Br in Mo at 800 K was studied in ML-DFT (r2SCAN), where its free energy of grain boundary segregation equals -1.71 eV.
Ta alloyed with N (T = 500 K) was studied in ML-DFT (r2SCAN), where its free energy of grain boundary segregation equals -1.33 eV.
Within ML-DFT (r2SCAN), Cu alloyed with I (T = 850 K) is found to have a free energy of grain boundary segregation of -1.26 eV.
Within ML-DFT (r2SCAN), Al alloyed with Zn (T = 500 K) is found to have a free energy of grain boundary segregation of -0.16 eV.
Al alloyed with Ta (T = 400 K) was studied in ML-DFT (r2SCAN), where its free energy of grain boundary segregation equals -0.33 eV.
Within ML-DFT (r2SCAN), Mo alloyed with Ti (T = 750 K) is found to have a free energy of grain boundary segregation of -0.10 eV.
Within ML-DFT (r2SCAN), Cu alloyed with Y (T = 800 K) is found to have a free energy of grain boundary segregation of -1.41 eV.
Within ML-DFT (r2SCAN), Ag alloyed with Zr (T = 850 K) is found to have a free energy of grain boundary segregation of -0.13 eV.
Within ML-DFT (r2SCAN), Br in Co at 650 K is found to have a free energy of grain boundary segregation of -1.21 eV.
Within ML-DFT (r2SCAN), La in Co at 450 K is found to have a free energy of grain boundary segregation of -1.98 eV.
Co in hcp Co at 600 K was studied in ML-DFT (r2SCAN), where its free energy of grain boundary segregation equals -0.10 eV.
Within ML-DFT (r2SCAN), Cr in Ti at 650 K is found to have a free energy of grain boundary segregation of -0.19 eV.
Within ML-DFT (r2SCAN), Ag alloyed with Y (T = 400 K) is found to have a free energy of grain boundary segregation of -0.48 eV.
Within ML-DFT (r2SCAN), Ru alloyed with I (T = 800 K) is found to have a free energy of grain boundary segregation of -1.41 eV.
Within ML-DFT (r2SCAN), Zn in Al at 800 K is found to have a free energy of grain boundary segregation of -0.16 eV.
Within ML-DFT (r2SCAN), Ag alloyed with Zn (T = 800 K) is found to have a free energy of grain boundary segregation of -0.14 eV.
Cu alloyed with In (T = 500 K) was studied in ML-DFT (r2SCAN), where its free energy of grain boundary segregation equals -0.56 eV.
Within ML-DFT (r2SCAN), Pt alloyed with P (T = 900 K) is found to have a free energy of grain boundary segregation of -1.38 eV.
Hf in Al at 550 K was studied in ML-DFT (r2SCAN), where its free energy of grain boundary segregation equals -0.33 eV.
Pt alloyed with Tc (T = 650 K) was studied in ML-DFT (r2SCAN), where its free energy of grain boundary segregation equals 0.01 eV.
Within ML-DFT (r2SCAN), Ni alloyed with H (T = 750 K) is found to have a free energy of grain boundary segregation of -0.27 eV.
Within ML-DFT (r2SCAN), Mo alloyed with I (T = 400 K) is found to have a free energy of grain boundary segregation of -1.78 eV.
W alloyed with B (T = 500 K) was studied in ML-DFT (r2SCAN), where its free energy of grain boundary segregation equals -3.41 eV.
Within ML-DFT (r2SCAN), Al alloyed with La (T = 700 K) is found to have a free energy of grain boundary segregation of -1.80 eV.